Crystal  Symmetry  System  Functional  Remark  Result
alpha-chromium metal  -  dilute limit of As doping  ML-r²SCAN  -  heat of solution from its element 0.5 eV
C$_{20}$H$_{18}$N$_{4}$O$_{12}$Mn$_{2}$  P$\bar{1}$, #2  -  ML-r²SCAN+rVV10  -  mean electron effective mass 7 electron masses
Sr3Lu2O6  I4/mmm  -  ML-r²SCAN  -  mean lattice thermal conductivity with one isotope of each element at 300 K by the Boltzmann equation in r2SCAN 2.3 W/(m K)
glassy Ge$_{0.3}$Si$_{0.06}$S$_{0.64}$  -  -  ML-r²SCAN+D3  a learned potential made the glass  estimated gap without tail states 2.3 eV
Sr$_{2}$Sn(100) (Pnma) on top of LaAlO$_{3}$(0001) (R$\bar{3}$c)  -  -  ML-r²SCAN+rVV10 with HSE06 band edges  -  valence offset (film less substrate) 4.8 eV
MgPdMo$_{4}$  I4/mcm, #140  -  ML-r²SCAN  -  bulk modulus 195 GPa
AlAs(110) contacted by V$_{3}$Ir  -  -  ML-r²SCAN  -  interface energy 1.4 J/m²
K$_{2}$Mg$_{2}$TiTe$_{3}$At$_{2}$  C2/c, #15  -  ML-r²SCAN+rVV10  -  shear modulus 8 GPa
GaN(110) (F$\bar{4}$3m) covered by MgPd(100) (Pm$\bar{3}$m)  -  -  ML-r²SCAN+rVV10 with HSE06 band edges  this method failed a lab check  electron barrier 1.1 eV
glassy La$_{0.68}$Hf$_{0.26}$Zr$_{0.06}$O$_{1.66}$  -  -  ML-r²SCAN+rVV10  a learned potential made the glass  density 7.0 g/cm³
CaCd$_{3}$O$_{4}$  Pmn2$_{1}$, #31  -  ML-r²SCAN  without LO-TO splitting  highest zone-center phonon frequency 503 cm⁻¹
ZnZrNb$_{2}$O$_{8}$  P2, #3  $\mathrm{Os_{O}}$  ML-r²SCAN with HSE06 band edges  further charges may be stable  transition level above valence band (+1/0) 3.1 eV